Neural-network predictions for known or invented materials.

Calculations on amorphous Al78Y22 oxynitride with 18% N with ML-r²SCAN (remark: a learned potential made the glass) yield a formation energy E_f of -2.87 eV atom⁻¹.
Calculations on amorphous Al46Bi40Sn14 oxide with ML-r2SCAN+rVV10 (remark: a learned potential made the glass) yield a mass density (ρ) of 6.32 g/cm3.